{"compound": "Zr₃Pb", "space_group": "Pm3̄m, #221", "method": "ML-r2SCAN+rVV10", "shear modulus [GPa]": 44.1}
{"compound": "Mg₅Co₄AuSnSb₄", "space_group": "I4̄, #82", "method": "ML-r2SCAN meta-GGA", "shear modulus [GPa]": 45.7}
{"compound": "CuGa₃O₆", "space_group": "Pna2₁, #33", "method": "ML-r2SCAN meta-GGA", "shear modulus [GPa]": 80}
{"compound": "C10H16O4", "space_group": "P21", "method": "ML-r2SCAN+rVV10", "shear modulus [GPa]": 6.3}